Provenance: each value below was estimated by a machine-learned model emulating the named method, and none was calculated or measured. Some random noise has been added.

For a system consisting of Re on Si's site next to interstitial C in zinc-blende SiGe (F-43m, an ordered alloy), the ML-HSE06 hybrid DFT binding energy (neutral defects, positive means attraction) is 2.65 eV.
The table lists the ML-r2SCAN+rVV10 work of separation for Pb (001) in contact with YF₃ (001) across an interface containing chromium at an areal density of 8.4 nm^-2 (remark: this method failed a lab check: a work of adhesion's change between two substrates) as about 0.6 J m⁻².
According to ML-HSE06 hybrid DFT, the complex binding energy (sum of the two neutral formation energies minus that of the neutral pair) for the nearest-neighbour pair of beryllium at a site normally held by Te and an adsorbed titanium atom in ML MoTe₂ equals 0.54 eV.
The value we adopt for the ML-HSE06 hybrid DFT association energy for neutral defects (energy cost of separating the pair) of a vacancy of O next to Ca on Y's site in cubic Y2O3 (Ia-3) is about 4.9 eV.
Modelling the Cu/Si (001) interface with arsenic on a host lattice site (remark: an idealized interface) with ML-r2SCAN meta-GGA, one finds that the segregation energy (energy change on moving the dopant from inside the semiconductor to its most stable interface site) is -0.4 eV.
The table lists the ML-r2SCAN meta-GGA segregation energy (energy change on moving the dopant from inside the semiconductor to its most stable interface site) for the YGe/Si (001) interface with an interstitial palladium atom (remark: an idealized interface) as about -1.8 eV.
In the ML-HSE06 hybrid DFT description of an Agᵢ-B(Ge) pair in α-Ge, the binding energy (positive if they attract) (between neutral defects) is 0.7 eV.
We report the ML-HSE06 hybrid DFT total association energy (energy released when the vacancy and all dopants come together, all species neutral) for the InMg2V complex in diamond-cubic Ge (Fd-3m) as 3.6 eV.
The ML-HSE06 hybrid DFT prediction for the pair binding energy (energy cost of separating the pair) for neutral pair from neutral constituents of a vacant Se site next to a Cu interstitial defect in zinc-blende ZnSe (F-43m, cubic) is about 1.9 eV.
At the ML-r2SCAN meta-GGA level, the segregation energy (dopant energy at the best interface site minus that inside the semiconductor) for interstitial lithium at the interface of Pt (fcc) on Si (111) (remark: an idealized interface) is about -0.8 eV.
For the binding energy of the complex (energy released on pairing) for neutral defects for a Te_Ge-Al_i pair in germanium, the ML-HSE06 hybrid DFT value is 1.20 eV.
With the ML-r2SCAN meta-GGA functional, the segregation energy (minimum dopant energy over interface sites minus its energy within the semiconductor) for an extra platinum atom between lattice sites sitting between the WN (WC type) film and the Si (110) surface (remark: an idealized interface) works out to -1.3 eV.
The ML-r2SCAN meta-GGA value of the work of separation for an overlayer of W (110) on Nb₂O₅ (111) with carbon at 13.9 atoms per nm² at the buried interface (remark: not checked against measurements) is 0.22 J m⁻².
Within the ML-HSE06 hybrid DFT approximation, the complex binding energy (positive = bound) for neutral pair from neutral constituents for the Sr$_\text{Si}$–Cu$_\text{i}$ complex in alpha-quartz silica (P3$_{2}$21, trigonal) takes the value about 7.59 eV.
We consider a vacancy whose nearest neighbours include two Si and one Al in α-Ge (remark: all defects neutral), for which the ML-HSE06 hybrid DFT total vacancy-dopant binding energy is about 0.8 eV.
